ML estimates for real and hypothetical materials:

With ML-r²SCAN+rVV10, we obtain for the thallium(III) selenide (1 0 1̄) surface in C2/c (from the bulk band edges) a valence band maximum below the vacuum level of 4.76 eV.
With ML-r²SCAN+rVV10, we obtain for the CrLi₂SbS₄ (1 0 0) surface in Pmn2₁ (from the bulk band edges) a valence band maximum below the vacuum level of 5.51 eV.